Compound; Method; Unrelaxed work of separation W_sep [J m⁻²]
monolayer PtTe2/Ti(0001); ML-r2SCAN+rVV10; 2.27